Q: What does ML-r²SCAN and r²SCAN+rVV10 give for Al4ZnCd2Ga2Se12 in #2?
A: The low-frequency dielectric constant is 8.9.

Task: estimate the ML-r2SCAN meta-GGA result for the copper rhodium sulfide CuRhS2 in #166.
Answer: low-frequency dielectric constant 12.4

Q: What does ML-PBEsol+U give for Ti5OsSi12O36 in C2?
A: The low-frequency dielectric constant is 8.5.

Q: What does ML-r²SCAN and r²SCAN+rVV10 give for C16H13Cl2N3S in #15?
A: The low-frequency dielectric constant is 4.18.

Q: What does ML-r2SCAN meta-GGA give for Mg4OF6 in #71?
A: The low-frequency dielectric constant is 5.83.

Q: What does ML-PBEsol+U give for Tb3Nb3RhSe2O20 in #12?
A: The low-frequency dielectric constant is 19.6.

Q: What does ML-r²SCAN+rVV10 and HSE06 give for the strontium nickel ruthenium oxide Sr6Ni2RuO15 in #7?
A: The low-frequency dielectric constant is 16.7.

Task: estimate the ML-r2SCAN meta-GGA result for the radium sodium strontium bromide Ra2NaSrBr7 in #2.
Answer: low-frequency dielectric constant 8.9

Task: estimate the ML-r²SCAN and r²SCAN+rVV10 result for Ca3Ge3Te2S4 in P3m1.
Answer: low-frequency dielectric constant 46.3

Task: estimate the ML-HSE06+D3 result for Tm3B5O12 in #230.
Answer: low-frequency dielectric constant 10.3

Task: estimate the ML-r2SCAN meta-GGA result for La4As2O9 in #1.
Answer: low-frequency dielectric constant 12.6

Q: What does ML-r2SCAN meta-GGA give for the barium uranium titanium oxide BaUTiO6 in #149?
A: The low-frequency dielectric constant is 18.7.

Task: estimate the ML-r2SCAN meta-GGA result for Ba2Bi2O5 in P-1.
Answer: low-frequency dielectric constant 21.0

Q: What does ML-r2SCAN meta-GGA give for Ho13AsRu2O28 in #7?
A: The low-frequency dielectric constant is 17.9.

Task: estimate the ML-r2SCAN meta-GGA result for Ca(PO3)2 in #205.
Answer: low-frequency dielectric constant 5.91

Q: What does ML-r²SCAN and HSE06 give for the strontium ruthenium oxide Sr2Ru3O8 in #12?
A: The low-frequency dielectric constant is 12.3.